According to an ML model of the study of a defect (r2SCAN, against HSE06's band edges), interstitial H in CdIr2S4 in Fd-3m (remark: further charges may be stable) has a defect's formation energy in mid-gap, under the growth that favours it of 2.02 eV. At the ML-r2SCAN meta-GGA level, a single tellurium impurity atom in W shows a heat of solution from its element of 3.34 eV. At the ML-r2SCAN+rVV10 level, Bi0.79Si0.15Ti0.06O1.6 glass (remark: a learned potential made the glass) shows a Young's modulus of 49.1 GPa. At the ML-r2SCAN+rVV10 level, Mg3Ge4O10(O2) in Cc shows a mean electron mass of 2.27 m_e. According to ML-r2SCAN+rVV10, silicon aluminum oxynitride glass (Si0.92Al0.08O1.425N0.356) (remark: a learned potential made the glass) has a density of 2.46 g/cm³. According to ML-r2SCAN meta-GGA, Hg2AuAlS4 in I-42m has a predicted band gap of 0.33 eV. At the ML-r2SCAN+rVV10 level, Fr2KTaTe4 in I-42m shows a hole mass of 1.10 m_e. According to ML-r2SCAN and HSE06, NiZrN2 in I4_1/amd has a static permittivity of 42.5. At the ML-r2SCAN meta-GGA level, the (2-10) surface plane of Na4OF2 in P-1 shows an ionization energy of 3.15 eV. According to ML-r2SCAN with HSE06's shift, amorphous Al74Mo21Zr5 oxide (remark: a learned potential made the glass; this method failed a lab check) has a predicted Tauc gap of 4.01 eV. At the ML-r2SCAN+D3 level, S0.37Sb0.33Se0.18As0.12 glass (remark: a learned potential made the glass) shows a predicted gap without tail states of 1.67 eV. At the ML-r2SCAN+rVV10 level, a film of Cu(111) on InP(100) (remark: this method failed a lab check) shows a work of separation of 2.13 J/m². According to ML-r2SCAN+rVV10, a film of Ag(111) on TiW(111) [bcc (111)] (remark: this method failed a lab check) has a work of separation of 2.97 J/m². According to ML-r2SCAN+rVV10 with HSE06 band edges, RuSe2(100)/WSe2(0001) has a valence offset (film less substrate) of -0.61 eV. At the ML-HSE06 on a learned potential's paths level, Sr migration by the vacancy mechanism in Sr(N3)2 in Fddd (charge: 2, path: the easiest) shows a migration barrier of 1.84 eV. At the ML-r2SCAN+rVV10 level, the (010) surface plane of LaYCdSe4 in Imma (from the bulk band edges) shows an ionization energy of 5.76 eV. At the ML-HSE06 hybrid DFT level, silicon aluminum scandium oxynitride glass (Si0.53Al0.28Sc0.19O1.219N0.364) (remark: a learned potential made the glass) shows a predicted gap with tail states of 4.42 eV. According to an ML model of a dielectric-dependent hybrid + SOC, PbTiO3/PbTi0.5Ge0.5O3 on GdScO3(001) (remark: this method failed a lab check) has a hole barrier from the first layer into the second of 0.14 eV. According to ML-HSE06 + SOC, the In0.375Al0.1875Ga0.4375Sb/In0.5625Al0.4375As0.9375P0.0625 interface (substrate: CdSe(001)) (remark: this method failed a lab check) has an electron barrier from the first layer into the second of -0.45 eV. At the ML-r2SCAN meta-GGA level, Cs4Ba4NiPt3Au8 in Pm shows a bulk modulus of 31.3 GPa. At the ML-r2SCAN meta-GGA level, ScPd5Sb in P4/mmm shows a plasma frequency of 3.07 eV. According to ML-r2SCAN meta-GGA, largely disordered Ba3Al on amorphous Al2O3 with 4.5 O/nm² between them (remark: a learned potential made the glass; this method failed a lab check) has an effective work function of 2.99 eV. According to ML-r2SCAN, from the Fermi surface, Sr9In12O14 in P-3m1 has a mean plasma frequency of 2.10 eV. At the ML-r2SCAN with hybrid band edges level, Al0.6Zr0.4O1.46N0.16 on a GaN substrate (remark: a learned potential made the glass; this method failed a lab check) shows an electron barrier of 1.79 eV. According to ML-RPBE, the (201) surface plane of ScHf2Ni3 in P4/mmm has an adsorption energy of O by RPBE of -2.52 eV. At the ML-r2SCAN meta-GGA level, iron in hexagonal close-packed cobalt at 900 K shows a free energy of segregation to grain boundaries of -0.13 eV. At the ML-r2SCAN meta-GGA level, ScHf2Al9 in P4/mmm shows a bulk modulus of 108 GPa. According to ML-HSE06 hybrid DFT, the La_Ba defect in Ba2ZrO4 in I4/mmm (remark: further charges may be stable) has a transition level above valence band (+1/0) of 4.65 eV. At the ML-r2SCAN meta-GGA level, ThRu2As2 in I4/mmm shows a plasma frequency of 4.02 eV. According to ML-r2SCAN meta-GGA, the ScPd/AlSb(110) contact has an interface energy of 0.19 J/m². According to ML-r2SCAN+rVV10, carbon-nitrogen-hydrogen glass (7 at.% C, 22 at.% N and 71 at.% H, mass density 2.512 g cm⁻³) (remark: a learned potential made the glass) has a Young's modulus of 264 GPa. According to ML-r2SCAN meta-GGA, the Cu–Sc antisite pair in CuSc2S4 in Fd-3m (charge: 0) has an energy to exchange two nearby atoms of 1.09 eV.